According to ML-r²SCAN, Sr3Ni6Zn2 [Im-3m] has an ε2^inter(0.75 eV) of 41.3. According to ML-r²SCAN, orthorhombic La3N4P4Ti2Y3 [Cmmm] has a vib. free energy (50 K) of 46.5 meV per atom. At the ML-r²SCAN level, rhombohedral potassium barium tungsten oxide (K2BaW2O8) [R-3m] shows a predicted derivative of the smallest direct gap with respect to ln V of -0.83 eV. According to ML-HSEsol, tetragonal N12O20Si [I-4] has a predicted lowest direct bandgap of 3.94 eV.